Predictions of a model fitted to DFT for possibly hypothetical materials (not simulated directly).

[ML-r2SCAN+rVV10] a-Te43Sb29As24Se4 (remark: a learned potential made the glass): volumetric mass density = 5.66 g/cc
[an ML model of a dielectric-dependent hybrid+SOC] β-Ga2O3/β-(AlxGa1−x)2O3 (x = 0.625) heterojunction on β-In0.25Ga1.75O3(010) (remark: this method failed a lab check): barrier height for electrons going from β-Ga2O3 to β-Al1.25Ga0.75O3 = 1.22 eV